Surrogate-model predictions for possibly hypothetical materials.

ML-r2SCAN+rVV10 shifted to the HSE06 gap run on Cs₄AuBr₃ (space group Cmmm) finished: direct absorption onset at α = 10 μm⁻¹ = 4.21 eV
ML-r2SCAN+rVV10 run on PtAs₃ (space group Cmm2) finished: interband contribution to ε_2 at 0.5 eV = 32.1
ML-r²SCAN run on NbRh₂Ga (space group P4/mmm) finished: resistivity–mean free path product along the worst axis = 10.3 ×10⁻¹⁶ Ω m²
ML-r²SCAN run on SrSnSe₂ (space group Pm) finished: absolute hydrostatic piezoelectric constant d_h = 10.09 pC/N